Learned estimates of DFT results for materials that may not exist:

| Crystal | Method | Remark | Electron barrier height [eV] |
|---|---|---|---|
| Hf3Rh5/AlN(0001) Schottky junction | ML-r2SCAN with HSE06 band edges | this method failed a lab check | 2.80 |
| Ti3Rh5/H-terminated diamond(111) Schottky junction | ML-r2SCAN with HSE06 band edges | this method failed a lab check | 4.47 |
| Rh3Te2/H-terminated diamond(110) Schottky junction | ML-r2SCAN with HSE06 band edges | this method failed a lab check | 4.91 |
| ZrNi/GaN(10-10) Schottky junction | ML-r2SCAN with HSE06 band edges | this method failed a lab check | 0.74 |
| Ta2Co/AlGaN2(000-1) Schottky junction | ML-r2SCAN with HSE06 band edges | this method failed a lab check | 1.67 |
| CoZn13/AlN(10-10) Schottky junction | ML-r2SCAN with HSE06 band edges | this method failed a lab check | 2.84 |
| Pt3Sn/Si(001) Schottky junction | ML-r2SCAN with HSE06 band edges | this method failed a lab check | 0.65 |
| PtBi2 on AlN(000-1) | ML-r2SCAN with HSE06 band edges | this method failed a lab check | 3.42 |